Machine-learning estimates for known or invented materials (not first-principles results):

When Cu (100)/1L SnSe is calculated with ML-r2SCAN+rVV10, the unrelaxed work of separation is 1.19 J/m².

We ran ML-r2SCAN with hybrid band edges on amorphous TiS2 on monolayer MoTe2 (remark: a learned potential made the glass; this method failed a lab check) and found that its electron barrier is 0.12 eV.

When Mg2Se4Zn3 [C2/m] is calculated with ML-r2SCAN meta-GGA, the bulk modulus is 53 GPa.

We ran ML-r2SCAN meta-GGA on cubic La-Ir compound La4Ir3 [I-43d] and found that its estimated band gap is 0.00 eV.

When Fe (100)/1L SnSe2 is calculated with ML-r2SCAN+rVV10, the unrelaxed work of separation is 5.09 J/m².

We ran ML-r2SCAN meta-GGA on BaSi6/3C-SiC (110) and found that its interface energy is 1.48 J/m².

We ran ML-r2SCAN+rVV10 on amorphous B51Zr24Si19Zn6 oxide (remark: a learned potential made the glass) and found that its formation energy is -2.85 eV/atom.

When rhombohedral potassium silver selenide (K3AgSe2) [R-3c] is calculated with ML-r2SCAN+rVV10, the hole mass is 7.5 m_e.